{"compound": "Cd₂VO₂F₅", "space_group": "P-1", "method": "ML-r²SCAN", "dimensionless Fröhlich coupling strength for electrons": 13.8}
{"compound": "Tb₆Mn₂₃", "space_group": "Fm-3m", "method": "ML-r²SCAN", "Im ε_inter at ħω = 2 eV": 19.6}
{"compound": "IrGaAl", "space_group": "Pnma", "method": "ML-r²SCAN", "N(EF) [per eV per atom]": 0.196}
{"compound": "Sn₄Ag₂InRu", "space_group": "R-3m", "method": "ML-r²SCAN", "Im ε_inter at ħω = 1 eV": 47.1}